Estimates for ideal, clean interfaces

We ran surrogate r²SCAN+rVV10 on a film of LaCuO₃(112̄0) on Ru₇B₃(112̄0) and found that its work of separation is 3.47 J/m².
When an Ag(001)/TiAl-ended Ti₃AlC(001) (antiperovskite structure) stack is calculated with surrogate r²SCAN+rVV10 (remark: this method has passed no lab check, and failed one on pairs that react), the work of separation is 2.31 J/m².
When a Ca(001)/BeO(112̄0) (wurtzite structure) stack is calculated with surrogate r²SCAN+rVV10 (remark: this method failed a lab check: a work of adhesion's change between two substrates), the work of separation is 0.52 J/m².
We ran surrogate r²SCAN+rVV10 on a film of CaSc₂O₄(001) on NaScO₂(101̄4) and found that its work of separation is 1.3 J/m².
When a film of V₃B₂(201) on PtGe₂(010) is calculated with surrogate r²SCAN+rVV10, the work of separation is 3.2 J/m².
When a film of CrO₂(101) on ZnTiO₃(0001) is calculated with surrogate r²SCAN+rVV10 (remark: this method failed a lab check: work of separation), the work of separation is 1.1 J/m².
We ran surrogate r²SCAN+rVV10 on a film of ThRh₃(100) on Cu₃Sn(001) and found that its work of separation is 3.56 J/m².
We ran surrogate r²SCAN+rVV10 on a film of Mo₂GaC(101̄2) on TiSe₂(0001) and found that its work of separation is 1.32 J/m².
When a film of Rh(111) on Ti₉Se₂(010) is calculated with surrogate r²SCAN+rVV10, the work of separation is 3.92 J/m².
We ran surrogate r²SCAN+rVV10 on a film of ScSe(100) on LaCu₂(101̄0) and found that its work of separation is 1.46 J/m².
We ran surrogate r²SCAN+rVV10 on Fm-3m NdS(100) on P63/mmc Ti3AlC2(0001) and found that its work of separation is 2.07 J/m².
When an AgMg(110)/AlF₃(011̄2) (rhombohedral trifluoride structure) stack is calculated with surrogate r²SCAN+rVV10 (remark: this method failed a lab check: a work of adhesion's change between two substrates), the work of separation is 0.61 J/m².
We ran surrogate r²SCAN+rVV10 on a Pb(001)/Si-ended La₂SiO₅(010) (X1 oxyorthosilicate structure) stack (remark: this method failed a lab check: a work of adhesion's change between two substrates) and found that its work of separation is 0.41 J/m².
We ran surrogate r²SCAN+rVV10 on a film of YGe(001) on SrHfO₃(001) (remark: this method failed a lab check: work of separation) and found that its work of separation is 1.45 J/m².
When P63/mmc Mo2GaC(0001) on Fm-3m PbS(110) is calculated with surrogate r²SCAN+rVV10 (remark: this method failed a lab check: work of separation), the work of separation is 2.53 J/m².
When Fm-3m Ir(111) on Pnma SnS(100) is calculated with surrogate r²SCAN+rVV10 (remark: this method failed a lab check: work of separation), the work of separation is 1.74 J/m².
When a film of Cu₂SnTe₃(101) on PtS₂(0001) is calculated with surrogate r²SCAN+rVV10 (remark: this method failed a lab check: work of separation), the work of separation is 0.53 J/m².
When a film of cubic ZrO₂(110) on rhombohedral Al₂O₃(011̄2) is calculated with surrogate r²SCAN+rVV10, the work of separation is 1.86 J/m².
We ran surrogate r²SCAN+rVV10 on a film of monoclinic MoTe₂(001) on GdVO₄(100) (remark: this method failed a lab check: work of separation) and found that its work of separation is 0.34 J/m².
When a film of TiO₂(112) (I4₁/amd) on Bi₂GeO₅(110) is calculated with surrogate r²SCAN+rVV10, the work of separation is 0.64 J/m².
When P21/m V2O5(001) on Fm-3m CdO(100) is calculated with surrogate r²SCAN+rVV10, the work of separation is 0.42 J/m².
When a film of GaP(110) on Gd₂Sn₂O₇(110) is calculated with surrogate r²SCAN+rVV10, the work of separation is 0.88 J/m².
When P63/mmc Dy(0001) on P63/mcm Hf5Si3(10-11) is calculated with surrogate r²SCAN+rVV10, the work of separation is 2.84 J/m².
We ran surrogate r²SCAN+rVV10 on a film of Ti₃AlC₂(0001) on NbRu(110) and found that its work of separation is 4.95 J/m².